Machine-learning estimates, not calculations

tantalum nitride (10$\bar{1}$1) [P$\bar{6}$m2] on top of hexagonal titanium (0001) was studied in surrogate r²SCAN+rVV10, where its ideal work of separation (W$_{sep}$) equals 4.51 J m-2.
P21/m HfS3(001) on Cmcm CaPtO3(110) was studied in surrogate r²SCAN+rVV10, where its ideal work of separation (W$_{sep}$) equals 0.56 J m-2.
Within surrogate r²SCAN+rVV10, Cu(111) on Y2Si2O7(110) (thortveitite structure) (remark: this method failed a lab check: a work of adhesion's change between two substrates) is found to have a separation work of 0.96 J m-2.
Within surrogate r²SCAN+rVV10, I4/mmm Ca4As2O(001) on P42/mnm MgTa2O6(100) is found to have an ideal work of separation (W$_{sep}$) of 1.15 J m-2.
Within surrogate r²SCAN+rVV10, R-3m Sb(0001) on Pm-3m LaCd(100) is found to have an ideal work of separation (W$_{sep}$) of 1.99 J m-2.
monoclinic Pt$_3$Si (11$\bar{1}$) on top of orthorhombic Fe$_3$Al$_2$Si$_4$ (010) was studied in surrogate r²SCAN+rVV10, where its ideal work of separation (W$_{sep}$) equals 3.77 J m-2.
cubic scandium trialuminide (110) on top of tetragonal Ba$_2$ZrO$_4$ (001) was studied in surrogate r²SCAN+rVV10 (remark: this method failed a lab check: work of separation), where its ideal work of separation (W$_{sep}$) equals 1.03 J m-2.
Within surrogate r²SCAN+rVV10, thallium (0001) on a hafnium nitride (110) (rock salt structure) substrate (remark: this method has passed no lab check, and failed one on pairs that react) is found to have a separation work of 1.95 J m-2.
cubic Nb$_3$Te (110) on top of rhombohedral neodymium aluminate (01$\bar{1}$2) was studied in surrogate r²SCAN+rVV10 (remark: this method failed a lab check: work of separation), where its ideal work of separation (W$_{sep}$) equals 2.03 J m-2.
cubic silicon (110) on top of orthorhombic potassium triselenide (100) was studied in surrogate r²SCAN+rVV10, where its ideal work of separation (W$_{sep}$) equals 1.11 J m-2.
Within surrogate r²SCAN+rVV10, P4/mbm YB4(001) on Pca21 ZrO2(100) (remark: this method failed a lab check: work of separation) is found to have an ideal work of separation (W$_{sep}$) of 2.19 J m-2.
tetragonal platinum manganese (001) on top of orthorhombic Rb$_2$Se$_3$ (010) was studied in surrogate r²SCAN+rVV10 (remark: this method failed a lab check: work of separation), where its ideal work of separation (W$_{sep}$) equals 1.33 J m-2.
orthorhombic nickel monoboride (110) on top of cubic gallium arsenide (100) was studied in surrogate r²SCAN+rVV10 (remark: this method failed a lab check: work of separation), where its ideal work of separation (W$_{sep}$) equals 1.99 J m-2.
Within surrogate r²SCAN+rVV10, P63/mmc V2AlC(0001) on R-3m PtCoO2(0001) is found to have an ideal work of separation (W$_{sep}$) of 8.42 J m-2.
tetragonal Zr$_9$S$_2$ (001) on top of tetragonal Cs$_2$HgO$_2$ (001) was studied in surrogate r²SCAN+rVV10 (remark: this method failed a lab check: work of separation), where its ideal work of separation (W$_{sep}$) equals 1.32 J m-2.
Within surrogate r²SCAN+rVV10, cubic trimolybdenum silicide (111) on top of cubic PtIn$_2$ (111) is found to have an ideal work of separation (W$_{sep}$) of 2.73 J m-2.